- La3Zn2Si4 (lanthanum zinc silicide) in #12: ML-r²SCAN sunlight absorbed by an opaque piece 48.3 %
- Ca9YGe3Ir2Pd in #44: ML-r²SCAN width of hyperbolic range 0.000 eV
- Ba6ZnN5 (barium zinc nitride) in #42: ML-r²SCAN elastic constant (C44) 13.2 GPa
- Ru3Ge (ruthenium germanide) in #4: ML-r²SCAN plasmonic quality −ε1/ε2 at 633 nm 0.05